Neural-network predictions (not simulated directly).

Crystal, Symmetry, System, Functional, Remark, Result
Ge0.4As0.26Te0.34 glass, -, -, ML-r²SCAN, a learned potential made the glass, static dielectric constant 25
Ti2Ni2Al, "P4/mbm, No. 127", -, ML-r²SCAN, -, predicted electronic band gap 0.0 eV
MgTe3O7, "P2_1/c, No. 14", -, ML-r²SCAN, without LO-TO splitting, top zone-centre optical mode 802 cm-1
"I-42d AgAlTe2(101) on F-43m ZnS(110), fit 2", -, -, ML-r²SCAN+rVV10 with HSE06 band edges, -, band offset VBM(AgAlTe2) − VBM(ZnS) 1.3 eV
(001)-oriented Tb(OH)2Cl surface, "P2_1/m, No. 11", from the bulk band edges, ML-r²SCAN, 4f levels left out, ionization potential (IP) 7.7 eV
amorphous Zr0.7Zn0.3O1.7 on 4H-SiC, -, -, ML-r²SCAN with hybrid band edges, a learned potential made the glass; this method failed a lab check, band offset CBM(Zr0.7Zn0.3O1.7) − CBM(4H-SiC) 0.3 eV
(100)-oriented TlFeUSe3 surface, "Cmcm, No. 63", -, ML-r²SCAN+rVV10, -, specific surface energy 0.5 J m⁻²
Ga(C2H3Sb)2F2·4H2O, "P2_1/c, No. 14", -, ML-r²SCAN+rVV10, -, G-modulus 8 GPa
orthorhombic Ru2Si(001) with a bcc Nb(110) overlayer, -, -, ML-r²SCAN+rVV10, this method failed a lab check, work per unit area to separate the interface into two free surfaces 4.9 J m⁻²
"interface of AlGaSb (Al content 43.75%) with InAsP (P content 56.25%), strained to In0.75Al0.25As (001)", -, -, ML-HSE06 with spin–orbit coupling, this method failed a lab check, band offset CBM(InAs0.4375P0.5625) − CBM(Al0.4375Ga0.5625Sb) -0.9 eV
Cs2PbSe2, P21/c, -, ML-HSE06, -, predicted electronic band gap 2.1 eV
SrHf0.5Ti0.5O3/YInO3 on Ba0.5Pb0.5SnO3(001), -, -, an ML model of a dielectric-dependent hybrid with spin–orbit coupling, this method failed a lab check, band offset VBM(SrHf0.5Ti0.5O3) − VBM(YInO3) -0.2 eV